* indium arsenide/GaAs0.9375P0.0625, (001) orientation, at the in-plane lattice constant of InP: ML-HSE06 with spin–orbit coupling (remark: this method failed a lab check) electron barrier from the first layer into the second 0.4 eV
* glassy Te0.51As0.49: ML-r2SCAN+D3 (remark: a learned potential made the glass) predicted gap without tail states 1.0 eV
* Fd-3m ScNi2(100) on P-4m2 AlGaAs2(100) [zincblende (110)]: ML-r2SCAN+rVV10 with HSE06 band edges (remark: this method failed a lab check) electron barrier 0.9 eV
* Pt3Sn(111)/lanthanum gallate (010) stack: ML-r2SCAN+rVV10 (remark: this method failed a lab check) work of separation 1.9 J/m²